A machine-learned model estimated all of the following values to approximate the stated functional; they are not calculations or measurements. Some random noise has been added.

According to ML-estimated r2SCAN meta-GGA, the bulk-to-interface transfer energy (dopant energy at the best interface site minus that in the semiconductor) for one selenium atom in place of a host Si atom at the Ti2AlN/Si(110) interface (remark: an idealized interface) equals -2.53 eV.
According to ML-estimated r2SCAN meta-GGA, the best-site segregation energy for an interface between CoSi2 and Si(111) containing scandium at an interstitial site (remark: an idealized interface) equals -1.0 eV.
For the interfacial segregation energy (energy at the preferred interface site, taking the semiconductor interior as zero) of interstitial aluminum at the interface of Si(110) with an overlayer of HfOs (relaxed from COD 1523505) (remark: an idealized interface), ML-estimated r2SCAN meta-GGA yields about -1.88 eV.
Within ML-estimated r2SCAN meta-GGA, the dopant segregation energy for beryllium at a site normally held by Si at the SiGe(110) face beneath a layer of PdCu3 (remark: an idealized interface) comes to -0.82 eV.
Within the ML-estimated r2SCAN meta-GGA approximation, the segregation energy (final minus initial energy as the dopant leaves the semiconductor interior for the best interface site) for a single sodium interstitial at the interface of Ge(100) with an overlayer of Pd5B2 (relaxed from COD 1525620) (remark: an idealized interface) takes the value -2.2 eV.
Based on ML-estimated r2SCAN meta-GGA, the segregation energy (dopant energy at the best interface site minus that inside the semiconductor) for the Pd_i defect at the interface of Si(111) with an overlayer of IrGe (remark: an idealized interface) is estimated at -1.36 eV.
The ML-estimated r2SCAN meta-GGA result for the interface segregation energy (lowest-energy interface site minus semiconductor bulk site) of the Se_Si substitutional defect at the boundary between Si(110) and a film of YC2 (remark: an idealized interface) is about -2.7 eV.
The ML-estimated r2SCAN meta-GGA data give the dopant segregation energy for a substitutional germanium atom located at the Si(110)/Al boundary (remark: an idealized interface) as 0.4 eV.
The bulk-to-interface transfer energy (dopant energy at the best interface site minus that in the semiconductor) obtained with ML-estimated r2SCAN meta-GGA for the tellurium-on-Si substitution at the buried interface of ZrSi2-covered Si(110) (remark: an idealized interface) is about -2.55 eV.
In the ML-estimated r2SCAN meta-GGA description of gallium at a site normally held by Si at the buried interface of W5Si3-covered Si(111) (remark: an idealized interface), the solute segregation energy (energy with the dopant at its preferred interface site less that with it in the semiconductor) is about -0.65 eV.
Method: ML-estimated r2SCAN meta-GGA; property: best-site segregation energy; structure: the H_i defect at the interface of CoSi on Si(110) (remark: an idealized interface); value: about -1.5 eV.
For an extra manganese atom between lattice sites at the Ge(100) face beneath a layer of Sc (hcp) (remark: an idealized interface), the bulk-to-interface transfer energy (dopant energy at the best interface site minus that in the semiconductor) expected from ML-estimated r2SCAN meta-GGA is -2.1 eV.
For vanadium at an interstitial site at the Pd/SiGe(110) interface (remark: an idealized interface), ML-estimated r2SCAN meta-GGA gives the interface segregation energy (referenced to the dopant inside the semiconductor, negative if the best interface site attracts it) as -2.8 eV.
ML-estimated r2SCAN meta-GGA predicts the interfacial segregation energy (energy at the preferred interface site, taking the semiconductor interior as zero) for tellurium occupying one Si site at the CuAl/Si(111) interface (remark: an idealized interface) to be -1.9 eV.
The ML-estimated r2SCAN meta-GGA value of the interface segregation energy for the SiO2/SiGe3(001) interface with substitutional indium (remark: an idealized interface; a learned potential made the glass) is -0.73 eV.
